A fitted model's guesses for real and hypothetical materials (not calculations).

monoclinic SnSrNa2S4 in #14 by ML-HSE06 hybrid DFT → predicted bandgap 3.38 eV
Ba2TiSiP4 in Cmc21, La on Ba's site by ML-r²SCAN+rVV10 with HSE06 band edges (remark: further charges may be stable) → donor level (+/0) above E_v 0.94 eV
C15 ZrW2(110) on cubic Y2O3(110) by ML-r²SCAN+rVV10 with HSE06 band edges (remark: this method failed a lab check) → E_c − E_F at the interface 1.28 eV
La16Al13 in P-62m by ML-r2SCAN meta-GGA → G 26.1 GPa